Throughout this document, values are a machine-learned model's estimates of what the named functional would produce, not calculations or measurements. Some random noise has been added.

Modelling a pair made of Ca at the Ge position and an interstitial Co atom in zinc-blende SiGe (alloy in an ordered configuration) with ML-predicted HSE06, one finds that the complex binding energy (isolated defects minus complex) for neutral defects is about 2.29 eV.
Method: ML-predicted HSE06; property: binding energy (positive if they attract) (between neutral defects); structure: a carbon dopant on a silicon site neighboring a tantalum interstitial defect in zinc-blende Si₀.₅Ge₀.₅ (ordered alloy structure); value: 0.62 eV.
According to ML-predicted HSE06, the total binding energy (neutral cluster relative to all its separate neutral parts, positive if bound) for a vacancy decorated with two Sb and two P on adjacent substitutional sites in diamond cubic Si (Fd-3m) equals about 6.4 eV.
The ML-predicted HSE06 functional places the interstitial trapping energy for chlorine at an interstitial site added to the SnV complex in diamond cubic elemental silicon (No. 227) (remark: all defects neutral) at about 3.1 eV.
Next is an oxygen interstitial next to substitutional aluminum in Ge, where ML-predicted HSE06 puts the binding energy (positive if they attract) (between neutral defects) at about 1.1 eV.
Evaluating the trapping energy (energy released when the neutral cluster binds one more neutral interstitial) for the Mo_i defect held at a cluster of one Al substituted next to a vacancy in diamond-cubic Ge (Fd-3m) with ML-predicted HSE06 gives about 2.34 eV.
The ML-predicted HSE06 pairing energy for neutral pair from neutral constituents (positive means attraction) for Sc(i)-Zr(Si) in diamond cubic Si (No. 227) is 1.5 eV.
The ML-predicted HSE06 number for the neutral-interstitial binding energy of the vanadium interstitial bound to a cluster of two In substituted next to a vacancy in α-germanium is 2.08 eV.
We report the ML-predicted HSE06 cluster binding energy (isolated neutral vacancy and dopants minus the neutral cluster) for the vacancy-dopant cluster Se2P2V in α-Ge as 7.5 eV.
[ML-predicted HSE06] The full dissociation energy (cost of separating the cluster into a vacancy and individual dopants, all neutral) for the S2ZnV complex in germanium is about 5.2 eV.
Evaluating the binding energy (neutral pair from neutral constituents, positive = bound) for a Se–Ru defect pair (Se(Si)–Ru(Si)) in diamond cubic Si with ML-predicted HSE06 gives 1.5 eV.
The entry for a carbon interstitial defect complexed with a substitutional chromium impurity in Si records the ML-predicted HSE06 binding energy (energy cost of separating the pair) for neutral pair from neutral constituents as about 3.0 eV.
For a system consisting of a P–Ru defect pair (P_Ge–Ru_Ge) in diamond-cubic germanium, the ML-predicted HSE06 complex binding energy (positive if bound) for neutral pair from neutral constituents is 1.5 eV.
Applied to a Cr–Ta defect pair (Cr_i–Ta_i) in diamond-cubic germanium, ML-predicted HSE06 gives the pair binding energy (positive means attraction) for neutral pair from neutral constituents as 1.9 eV.
Using ML-predicted HSE06, we find that the total neutral-cluster binding energy for the vacancy-centred Ga2PV cluster in α-germanium is 2.53 eV.
The ML-predicted HSE06 pair binding energy (isolated defects minus complex) for neutral pair from neutral constituents for Nb on Ge's site next to Ti on Ge's site in diamond-cubic Ge (Fd-3m) is about 0.1 eV.
